Properties predicted by machine learning for materials that may not exist (not first-principles results).

At the ML-HSE06 level, the barium zinc manganese telluride BaZnMnTe3 [Cmcm] shows a predicted bandgap energy of 1.63 eV.